A fitted model's guesses for possibly hypothetical materials (not first-principles results)

Formula & Space group & Functional & Estimated electronic band gap [eV] \\
\hline
AgO$_{4}$ScSr$_{2}$ & No. 123 & ML-hybrid DFT (HSE06) & 3.17 \\
Cd$_{2}$MgNiS$_{6}$Zn$_{2}$ & No. 160 & ML-HSE06+D3 & 2.24 \\
BaO$_{6}$SnTe & No. 163 & ML-hybrid DFT (HSE06) & 4.64 \\
HfAl2O6 & Pbcn & ML-HSEsol & 5.71 \\